Machine-learning estimates, not calculations

orthorhombic LaOS(110)/trigonal InSiTe3(0001); surrogate r2SCAN+rVV10; separation work 0.49 J/m2
rhombohedral Bi2Te2Se(0001)/orthorhombic SrV2O6(100); surrogate r2SCAN+rVV10; separation work 0.23 J/m2
tetragonal Mo2N(001)/cubic HgPo(100); surrogate r2SCAN+rVV10; separation work 2.3 J/m2
cubic CoGa(110)/orthorhombic TaIrTe4(001); surrogate r2SCAN+rVV10; separation work 0.69 J/m2
Ce(001) in contact with ZnO(11−20); surrogate r2SCAN+rVV10 (remark: this method failed a lab check: a work of adhesion's change between two substrates); ideal work of separation (W_sep) 2.42 J/m2
cubic Li3Sb(110)/cubic Si(110); surrogate r2SCAN+rVV10; separation work 1.42 J/m2
hexagonal YbSi2(11-21)/rhombohedral Ba3As2O8(01-15); surrogate r2SCAN+rVV10 (remark: this method failed a lab check: work of separation); separation work 1.07 J/m2
tetragonal Nb5Si3(101)/rhombohedral Ni3C(11-23); surrogate r2SCAN+rVV10; separation work 4.3 J/m2
Ce(001) in contact with Ta-terminated tungsten carbide-structured TaN(10−12); surrogate r2SCAN+rVV10 (remark: this method has passed no lab check, and failed one on pairs that react); ideal work of separation (W_sep) 3.09 J/m2
orthorhombic Mo2C(111)/tetragonal K2PdCl4(001); surrogate r2SCAN+rVV10 (remark: this method failed a lab check: work of separation); separation work 1.84 J/m2
cubic Nb(110)/tetragonal TaO2(110); surrogate r2SCAN+rVV10; separation work 2.77 J/m2
Cu3Au(111) in contact with Al-terminated V2AlC(0001); surrogate r2SCAN+rVV10 (remark: this method has passed no lab check, and failed one on pairs that react); ideal work of separation (W_sep) 3.18 J/m2
Tl(0001) in contact with ZrO2-terminated BaZrO3(001); surrogate r2SCAN+rVV10 (remark: this method failed a lab check: a work of adhesion's change between two substrates); ideal work of separation (W_sep) 0.59 J/m2
F-43m GaP(111)B on R-3m Sb2Te3(0001); surrogate r2SCAN+rVV10; separation work 0.45 J/m2
hexagonal ScTe(10-11)/cubic Al(100); surrogate r2SCAN+rVV10; separation work 1.68 J/m2
tetragonal InBi(102)/tetragonal PdHg(101); surrogate r2SCAN+rVV10; separation work 1.22 J/m2
cubic LaSb(100)/orthorhombic Hf3AlN(001); surrogate r2SCAN+rVV10; separation work 1.67 J/m2
NiAl(110) in contact with BaWO4(001); surrogate r2SCAN+rVV10 (remark: this method failed a lab check: a work of adhesion's change between two substrates); ideal work of separation (W_sep) 0.58 J/m2
rhombohedral Y2C(0001)/trigonal Ta2C(01-11); surrogate r2SCAN+rVV10; separation work 2.63 J/m2
Ag(111) on CaF2(110) (fluorite structure); surrogate r2SCAN+rVV10 (remark: this method failed a lab check: a work of adhesion's change between two substrates); ideal work of separation (W_sep) 0.48 J/m2
Ce(001) on ZrN(110) (rock salt structure); surrogate r2SCAN+rVV10 (remark: this method has passed no lab check, and failed one on pairs that react); ideal work of separation (W_sep) 2.86 J/m2
K(110) in contact with Mo2B(101); surrogate r2SCAN+rVV10 (remark: this method has passed no lab check, and failed one on pairs that react); ideal work of separation (W_sep) 1.11 J/m2
Na(110) on TaN(10−10) (tungsten carbide structure); surrogate r2SCAN+rVV10 (remark: this method has passed no lab check, and failed one on pairs that react); ideal work of separation (W_sep) 1.36 J/m2
orthorhombic ScGe2(021)/cubic VTc(111); surrogate r2SCAN+rVV10; separation work 4.11 J/m2
tetragonal TaP(001)/orthorhombic NiSi(011); surrogate r2SCAN+rVV10; separation work 4.35 J/m2
Ca(001) in contact with RuB2(110); surrogate r2SCAN+rVV10 (remark: this method has passed no lab check, and failed one on pairs that react); ideal work of separation (W_sep) 2.46 J/m2
cubic YMg(100)/hexagonal Ti(0001); surrogate r2SCAN+rVV10; separation work 2.79 J/m2
Re(0001) on Sn-ended SrSnO3(010) (orthorhombic perovskite structure); surrogate r2SCAN+rVV10 (remark: this method failed a lab check: a work of adhesion's change between two substrates); ideal work of separation (W_sep) 2.36 J/m2
CuAu(101) in contact with Ti2N(111); surrogate r2SCAN+rVV10 (remark: this method has passed no lab check, and failed one on pairs that react); ideal work of separation (W_sep) 2.6 J/m2
Sb(0001) in contact with PbWO4(101); surrogate r2SCAN+rVV10 (remark: this method failed a lab check: a work of adhesion's change between two substrates); ideal work of separation (W_sep) 0.24 J/m2
Fm-3m NdTe(100) on Cmcm Pd3S(001); surrogate r2SCAN+rVV10; separation work 2.4 J/m2
cubic LiTl(110)/cubic MgS(100); surrogate r2SCAN+rVV10 (remark: this method failed a lab check: work of separation); separation work 0.51 J/m2